formula & symmetry & method & single-crystal elastic constant C12 [GPa] \\
\hline
Ac2La3Lu2Sc3S15 & P31c & ML-r²SCAN+rVV10 & 51 \\
Cu₄LiB₁₀C₁₀N₁₀I₅ & Pm & ML-r²SCAN+rVV10 & 40 \\